Estimated by a model fitted to DFT

Calculations on thorium (100)/NdZn (100) with surrogate r²SCAN+rVV10 yield a work of separation of 2.49 J/m².
Calculations on P-31c Ti6O(10-10) on P6222 TaGe2(10-11) with surrogate r²SCAN+rVV10 yield a work of separation of 4.47 J/m².
Calculations on ruthenium aluminide (100)/V3Ge (100) with surrogate r²SCAN+rVV10 yield a work of separation of 6.03 J/m².
With surrogate r²SCAN+rVV10, we obtain for InGaAs2 (100) [zincblende (110)]/bismuth oxyselenide (103) a work of separation of 0.84 J/m².
Calculations on tantalum disulfide (0001)/rhombohedral copper aluminum oxide (11-20) with surrogate r²SCAN+rVV10 (remark: this method failed a lab check: work of separation) yield a work of separation of 0.71 J/m².
With surrogate r²SCAN+rVV10, we obtain for Pm-3m MgAg(110) on Fm-3m CoSi2(110) a work of separation of 2.33 J/m².
With surrogate r²SCAN+rVV10, we obtain for iron(II,III) oxide (111)/cubic lanthanum (111) a work of separation of 2.7 J/m².
Calculations on lithium phosphide (10-10)/lithium arsenide (10-10) with surrogate r²SCAN+rVV10 yield a work of separation of 1.27 J/m².
Calculations on lithium triborate (100)/magnesium ditelluride (110) with surrogate r²SCAN+rVV10 yield a work of separation of 0.66 J/m².
With surrogate r²SCAN+rVV10, we obtain for R-3m KPrS2(10-14) on Pm-3m RbAu(110) a work of separation of 0.47 J/m².
With surrogate r²SCAN+rVV10, we obtain for KHgF3 (100)/barium stannate (100) a work of separation of 1.78 J/m².
With surrogate r²SCAN+rVV10, we obtain for nickel monosilicide (001)/ceria (111) (remark: this method failed a lab check: work of separation) a work of separation of 2.05 J/m².